# Machine-learning estimates for possibly hypothetical materials

HfV2O4 (I4/mmm), (101) face / ML-BEEF-vdW, on RPBE's structures / adsorption energy ΔE_H calculated with the BEEF-vdW functional: -0.45 eV
Mo2C3 (Cmcm), (100) face / ML-RPBE / RPBE adsorption energy of N: -0.38 eV
Pu5GeSe4 (Immm), (010) face / ML-DFT (r2SCAN) / N adsorption energy (r2SCAN): -0.71 eV
Cu2P (Pa-3), (221) face / ML-DFT (r2SCAN) / DFT-r2SCAN NH3 adsorption energy: -0.81 eV
Ti3Sn (P42/n), (110) face / ML-RPBE / RPBE adsorption energy of N: -2.28 eV
SiZr4C5 (R-3m), (10-110) face / ML-DFT (r2SCAN) / N adsorption energy (r2SCAN): -0.86 eV
LiCo2 (Fd-3m), (110) face / ML-RPBE / adsorption energy of HCOO calculated with the RPBE functional: -2.35 eV
Sn3Bi24HoTe12O12S4 (Cm), (001) surface / ML-RPBE / RPBE adsorption energy of H: 0.07 eV
YAuSe2 (Pmn21), (110) face / an ML model of the study of adsorption in HSE06+D4 (starting from r2SCAN+rVV10's structures) / energy of adsorption of hydrogen from D4-corrected HSE06: 0.91 eV
TeNi4Sn (C2/m), (001) face / ML-DFT (r2SCAN) / H adsorption energy (r2SCAN): -0.35 eV
Ti3CoO (Cmcm), (001) face / an ML model of the study of adsorption in HSE06 (starting from r2SCAN's structures) / H adsorption energy (HSE06): -1.30 eV
LaOsZn3 (I4mm), (213) face / an ML model of the study of adsorption in HSE06 (starting from r2SCAN's structures) / N adsorption energy (HSE06): -0.79 eV
YAlSi (Cmcm), (130) surface / ML-RPBE / RPBE adsorption energy of H: -0.18 eV
FeNi (P-6m2), (0001) face / ML-DFT (r2SCAN) / DFT-r2SCAN NH3 adsorption energy: -0.84 eV
RhCu3 (I4/mmm), (112) surface / ML-RPBE / RPBE adsorption energy of O: 0.81 eV
SrTh3CB3 (I4/mmm), (001) face / ML-RPBE / RPBE adsorption energy of H: -0.59 eV